ML-DFT (r2SCAN) gives cubic intermetallic Ir4BiSn12 in No. 204 a predicted energy band gap of 0.00 eV. ML-DFT (r2SCAN) predicts that Nb3Ir on CdSe(0001) has a specific interfacial energy of 0.66 J m⁻². ML-r2SCAN on a learned potential's paths gives silicon vacancy migration in triclinic ordered TiGe0.125Si0.875 in No. 2 (path: the easiest) an E_m of 0.96 eV. ML-r2SCAN+rVV10 gives Sc (0001) on top of N-ended Ta2N (−12−11) (ε-Fe2N type) (remark: this method failed a lab check) an ideal work of separation (W_sep) of 3.88 J m⁻². ML-hybrid DFT (HSE06) predicts that the (130) surface of Bi2O2(TeO4) in Ccce (from the bulk band edges) has an ionization energy of 7.01 eV. ML-DFT (r2SCAN) predicts that orthorhombic intermetallic SrMg2Cd9 in No. 30 has a compression modulus of 49.7 GPa. ML-r2SCAN+rVV10 with HSE06 band edges gives an I4/mcm Ta2Ni (211) contact on I4/mmm Li2GeN2 (213) (remark: this method failed a lab check) an n-type SBH of 1.01 eV. ML-r2SCAN+rVV10 predicts that Y3MnTe in P21/m has a rigidity modulus of 31.0 GPa.